# Learned estimates of DFT results for real and hypothetical materials (not first-principles results)

When Bi3NbO5Cl4 (space group P2/m) is calculated with ML-r2SCAN+rVV10 (remark: without LO-TO splitting), the highest zone-center phonon frequency is 767 cm⁻¹.